These calculated values have been blurred a little, so none is exact

When In on Hf's site next to Mg on Hf's site in monoclinic HfO2 (P21/c) is calculated with approximate HSE, the binding energy of the complex for In_Hf′ + Mg_Hf′′ → (In_Hf-Mg_Hf)′′′ (positive means attraction) is -0.36 eV.

When the F_O-v_Zr complex in ordered Hf0.5Zr0.5O2 (No. 7) (ordered arrangement of the alloy atoms) is calculated with approximate HSE (remark: the host may rearrange around F_O–v_Zr(0); F_O–v_Zr can rearrange into a lower defect; v_Zr(0) can rearrange into a lower defect; the host may rearrange around v_Zr(0); v_Zr can rearrange into a lower defect), the binding energy of the complex for neutral defects (positive means attraction) is 5.14 eV.

When the B_Si-Si_i complex in Si is calculated with approximate HSE, the binding energy of the complex for B_Si′ + Si_i•• → (B_Si-Si_i)• (positive means attraction) is 1.18 eV.